Machine-learning estimates for known or invented materials (not first-principles results)

Calculations on Zn3TcSm3Si2 [P-62m] with ML-DFT (r2SCAN) yield a width of the hyperbolic region of 0.000 eV.
With ML-r²SCAN+rVV10, we obtain for AuY2Te [R-3m] a width of the hyperbolic region of 0.000 eV.
With ML-DFT (r2SCAN), we obtain for Ru6TaLa [Pm] a width of the hyperbolic region of 0.000 eV.
With ML-DFT (r2SCAN), we obtain for Sn2RuSc2 [C2/m] a width of the hyperbolic region of 0.000 eV.
With ML-DFT (r2SCAN), we obtain for AlNi2Sc4 [I4/m] a width of the hyperbolic region of 0.000 eV.
With ML-DFT (r2SCAN), we obtain for Au2Mg3 [R-3] a width of the hyperbolic region of 0.000 eV.
With ML-DFT (r2SCAN), we obtain for In3PdSc3 [C2/m] a width of the hyperbolic region of 0.000 eV.
With ML-DFT (r2SCAN), we obtain for La3Zn6Ga2SnPt8 [P6/m] a width of the hyperbolic region of 0.000 eV.
With ML-DFT (r2SCAN), we obtain for CoFeZr4C2S5 [P2/m] a width of the hyperbolic region of 0.026 eV.
Calculations on Y2HfFe3 [P-3m1] with ML-DFT (r2SCAN) yield a width of the hyperbolic region of 0.000 eV.
Calculations on Ti7InC6H2 [P-3m1] with ML-DFT (r2SCAN) yield a width of the hyperbolic region of 0.000 eV.
With ML-DFT (r2SCAN), we obtain for Y6P2AsSe3 [C2/m] a width of the hyperbolic region of 0.001 eV.